Estimates for ideal, clean interfaces

At the ML-estimated r2SCAN+rVV10 level, Fm-3m Pt (111) grown on R3m Ga3PO7 (11-20) (remark: this method failed a lab check: work of separation) shows a W_sep of 1.87 J/m².
At the ML-estimated r2SCAN+rVV10 level, P6_3/mmc Os (0001) grown on I4/mmm TiAl3 (112) shows a W_sep of 4.44 J/m².
At the ML-estimated r2SCAN+rVV10 level, R32 Ni3Se2 (01-12) grown on Imm2 Cu2SnTe3 (010) shows a W_sep of 1.35 J/m².
At the ML-estimated r2SCAN+rVV10 level, R-3m B6As(0001) on R-3 CrBr3(0001) shows a W_sep of 0.29 J/m².
At the ML-estimated r2SCAN+rVV10 level, Immm Na2PtO2 (010) grown on R-3m RbLaS2 (10-14) shows a W_sep of 0.73 J/m².
At the ML-estimated r2SCAN+rVV10 level, the interface between Zr (0001) and rutile-structured SnO2 (101) (remark: this method failed a lab check: a work of adhesion's change between two substrates) shows a W_sep of 6.05 J/m².
At the ML-estimated r2SCAN+rVV10 level, Ba(110) on PdSi(111) (MnP structure) (remark: this method has passed no lab check, and failed one on pairs that react) shows a W_sep of 2.12 J/m².
According to ML-estimated r2SCAN+rVV10, Pnma SrCaGe (001) grown on I-42m Ag2BaGeS4 (110) has a W_sep of 1.48 J/m².